Estimates for ideal, clean interfaces

surrogate r2SCAN+rVV10 gives Pm-3m SrTl(100) on Pm-3n Cr3Si(100) a work of separation of 2.15 J/m².
surrogate r2SCAN+rVV10 gives perovskite Ti3AlC (111) on β-Ta2N (0001) a work of separation of 6.05 J/m².